Estimates for ideal, clean interfaces

| formula | theory | remark | work of separation [J/m²] |
|---|---|---|---|
| MoO<sub>2</sub>(010) (tugarinovite type)–Fe(110) interface | ML-predicted r²SCAN+rVV10 | this method has passed no lab check, and failed one on pairs that react | 2.4 |
| Fm-3m PbS(100) on P213 ZrOS(100) | ML-predicted r²SCAN+rVV10 | - | 1.1 |
| hexagonal Zr<sub>2</sub>InN(10-10)/trigonal Tm<sub>2</sub>O<sub>2</sub>S(0001) interface | ML-predicted r²SCAN+rVV10 | this method failed a lab check: work of separation | 1.4 |
| tetragonal Ba<sub>4</sub>As<sub>2</sub>O(101)/rhombohedral B(10-11) interface | ML-predicted r²SCAN+rVV10 | - | 1.7 |
| P63/mmc Ti2GaN(0001) on P63mc BeO(10-10) | ML-predicted r²SCAN+rVV10 | this method failed a lab check: work of separation | 1.7 |
| orthorhombic Ru<sub>2</sub>Si(001)/cubic NdZn(100) interface | ML-predicted r²SCAN+rVV10 | - | 3.7 |
| hexagonal VP(10-10)/orthorhombic Mg<sub>2</sub>SiO<sub>4</sub>(100) interface | ML-predicted r²SCAN+rVV10 | this method failed a lab check: work of separation | 0.5 |
| orthorhombic Ir<sub>2</sub>Si(010)/cubic La(100) interface | ML-predicted r²SCAN+rVV10 | - | 3.7 |
| orthorhombic HfSi(110)/cubic GaP(100) interface | ML-predicted r²SCAN+rVV10 | this method failed a lab check: work of separation | 1.9 |
| hexagonal C(0001)/orthorhombic Ni<sub>2</sub>Si(101) interface | ML-predicted r²SCAN+rVV10 | - | 0.6 |
| cubic Al(111)/orthorhombic ZrO<sub>2</sub>(110) interface | ML-predicted r²SCAN+rVV10 | this method failed a lab check: work of separation | 1.6 |
| P4/mbm Hf3Ge2(100) on C2/m Lu2Si2O7(110) | ML-predicted r²SCAN+rVV10 | this method failed a lab check: work of separation | 1.6 |
| cubic Cs(110)/rhombohedral MnTiO<sub>3</sub>(0001) interface | ML-predicted r²SCAN+rVV10 | this method failed a lab check: work of separation | 1 |
| I41/amd Sn(101) on P63mc InN(10-10) | ML-predicted r²SCAN+rVV10 | this method failed a lab check: work of separation | 1.5 |
| P4/nmm Ta2Se(001) on Fm-3m LaBi(100) | ML-predicted r²SCAN+rVV10 | - | 0.6 |
| cubic ZnTe(111)A/rhombohedral Ca<sub>2</sub>PI(0001) interface | ML-predicted r²SCAN+rVV10 | - | 0.8 |
| R-3m KErS2(0001) on I4/mmm Ca4As2O(101) | ML-predicted r²SCAN+rVV10 | - | 0.8 |
| rhombohedral MnTiO<sub>3</sub>(0001)/cubic BaF<sub>2</sub>(111) interface | ML-predicted r²SCAN+rVV10 | - | 0.8 |
| hexagonal Ti(0001)/tetragonal NiSi<sub>3</sub>P<sub>4</sub>(102) interface | ML-predicted r²SCAN+rVV10 | this method failed a lab check: work of separation | 3.7 |
| rhombohedral CuGaO<sub>2</sub>(01-12)/tetragonal AgGaSe<sub>2</sub>(101) interface | ML-predicted r²SCAN+rVV10 | - | 0.9 |
| hexagonal Cd(0001)/tetragonal SrZnF<sub>4</sub>(112) interface | ML-predicted r²SCAN+rVV10 | this method failed a lab check: work of separation | 0.4 |
| orthorhombic CoB(001)/hexagonal Ti<sub>3</sub>SiC<sub>2</sub>(0001) interface | ML-predicted r²SCAN+rVV10 | - | 6 |
| tetragonal YSi<sub>2</sub>(001)/orthorhombic YSi(001) interface | ML-predicted r²SCAN+rVV10 | - | 1.9 |
| cubic ZnSe(110)/orthorhombic LaLuO<sub>3</sub>(100) interface | ML-predicted r²SCAN+rVV10 | - | 1.2 |
| tetragonal NbP(001)/orthorhombic ZrSi<sub>2</sub>(001) interface | ML-predicted r²SCAN+rVV10 | - | 3.7 |
| InSe(0001) (P6<sub>3</sub>/mmc)/orthorhombic MgTe<sub>2</sub>O<sub>5</sub>(010) interface | ML-predicted r²SCAN+rVV10 | - | 0.2 |
| Cmcm Hf3AlN(001) on Pm-3m VTc(111) | ML-predicted r²SCAN+rVV10 | - | 4.2 |
| cubic NiMnSb(100)/orthorhombic Rb<sub>2</sub>P<sub>3</sub>(111) interface | ML-predicted r²SCAN+rVV10 | this method failed a lab check: work of separation | 1.5 |
| orthorhombic Ti<sub>6</sub>Ge<sub>5</sub>(010)/cubic HfW<sub>2</sub>(110) interface | ML-predicted r²SCAN+rVV10 | - | 5 |
| tetragonal Ga<sub>2</sub>Te<sub>5</sub>(100)/hexagonal MnTe(10-10) interface | ML-predicted r²SCAN+rVV10 | - | 0.5 |
| cubic YNi<sub>2</sub>(100)/cubic Fe(100) interface | ML-predicted r²SCAN+rVV10 | - | 3.4 |
| cubic Cu(110)/SiO<sub>2</sub>(100) (I-42d) interface | ML-predicted r²SCAN+rVV10 | this method failed a lab check: work of separation | 1.9 |